# Values estimated by a neural network for real and hypothetical materials (not simulated directly)

| crystal | space group | functional | result |
|---|---|---|---|
| LiPTeO5 | P-1 | ML-HSE | estimated direct band gap with SOC 5.3 eV |
| SmAm4Se5 | R-3m | ML-r2SCAN+rVV10 | Fermi-level DOS including spin-orbit effects 0.7 per eV per atom |